Machine-learning estimates, not calculations

| crystal | symmetry | system | theory | migration barrier [eV] |
|---|---|---|---|---|
| 4H-silicon carbide | No. 186 | Reᵢ diffusion, charge state +1 | estimated r2SCAN meta-GGA | 2.91 |
| bixbyite yttrium oxide | No. 206 | Tiᵢ diffusion, charge state +3 | ML-HSE06 hybrid DFT | 1.9 |
| titanium nitride (TiN) | Fm3̄m | nitrogen-vacancy-assisted migration of nitrogen-site silver, rock-salt | estimated r2SCAN meta-GGA | 3.52 |
| ordered zinc blende In₀.₅Ga₀.₅As | No. 115 | Tiᵢ diffusion, charge state +3 | surrogate r2SCAN meta-GGA | 1.23 |
| θ-alumina | No. 12 | Wᵢ diffusion, charge state +3 | surrogate HSE06 hybrid DFT | 1.68 |
| anatase titanium dioxide | No. 141 | Coᵢ diffusion, charge state +1 | ML-predicted HSE06 hybrid DFT | 0.89 |
| wurtzite beryllium oxide | No. 186 | Bᵢ diffusion, charge state +1 | surrogate r2SCAN meta-GGA | 1.2 |
| ZrO2 | P21/c | Al migration by the interstitial mechanism, monoclinic, charge +3 | estimated r2SCAN meta-GGA | 2.17 |
| GaAs | F-43m | Co migration by the interstitial mechanism, zinc-blende, charge 0 | surrogate r2SCAN meta-GGA | 0.29 |
| rutile germanium dioxide | No. 136 | Sbᵢ diffusion, charge state +5 | ML-estimated HSE06 hybrid DFT | 1.92 |
| bixbyite scandium oxide | No. 206 | Asᵢ diffusion, charge state +3 | ML-predicted HSE06 hybrid DFT | 1.97 |